# Approximate values from a learned model

We ran ML-r²SCAN on glassy Si0.96Nb0.04O2.02 (remark: a learned potential made the glass) and found that its total dielectric constant (electronic + ionic) is 3.9.
We ran ML-r²SCAN on amorphous Sr87Fe13 oxide (remark: a learned potential made the glass) and found that its total dielectric constant (electronic + ionic) is 14.
When amorphous Mg86Ta9Ni5 oxide is calculated with ML-r²SCAN (remark: a learned potential made the glass), the total dielectric constant (electronic + ionic) is 12.
We ran ML-r²SCAN on glassy Te0.51La0.49O1.755 (remark: a learned potential made the glass) and found that its total dielectric constant (electronic + ionic) is 18.